Surrogate-model predictions for possibly hypothetical materials (not simulated directly):

Br in Mo at 550 K | ML-DFT (r2SCAN) | ΔG_seg (bulk → GB): -1.76 eV
AlPSb (Sb fraction 0.9375)–InGaSb (In fraction 0.125) heterointerface, strained to InAs (110) | ML-HSE06 + spin-orbit coupling (remark: this method failed a lab check) | barrier height for holes going from the first layer to the second layer: -0.55 eV
Pt₃W deposited on amorphous Al₂O₃ | ML-DFT (r2SCAN) (remark: a learned potential made the glass; this method failed a lab check) | effective workfunction Φ_eff: 5.01 eV
InSe(0001) [P6̄m2]/hexagonal BaAgP(0001) junction | ML-r2SCAN+rVV10 (remark: this method failed a lab check) | work of separation W_sep: 0.57 J/m2
FeGe contact to 6H-SiC(0001) | ML-r2SCAN with HSE06 band edges (remark: this method failed a lab check) | electron injection barrier: 0.88 eV
Sm₁₆Mg₄RuRh₃ (C2/m, no. 12) | ML-DFT (r2SCAN) | intraband plasma frequency: 1.71 eV
Li₇AlGa₈Si₇Ru₂(101̄2) surface (P6̄m2, no. 187) | ML-r2SCAN+rVV10 | E_vac − EF: 3.88 eV
amorphous SiO2/HfO2 with an oxide layer of 50% Y and 50% Zr | ML-DFT (r2SCAN) (remark: a learned potential made the glass; this method failed a lab check; the HfO2 is largely crystalline) | Vth shift: -0.230 V
Ta3W on amorphous HfSiO4 with 7 O/nm² between them | ML-DFT (r2SCAN) (remark: a learned potential made the glass; this method failed a lab check) | effective workfunction Φ_eff: 4.43 eV
LiMg₂InF₈ (P2/c, no. 13) | ML-hybrid DFT (HSE06) | estimated bandgap energy: 7.50 eV
Zr₆O (P3̄1c, no. 163) | ML-DFT (r2SCAN) | ΔHf: -0.86 eV per atom
rhombohedral Ni₃S₂(101̄1)/hexagonal SrIn₂P₂(0001) junction | ML-r2SCAN+rVV10 (remark: this method failed a lab check) | work of separation W_sep: 1.56 J/m2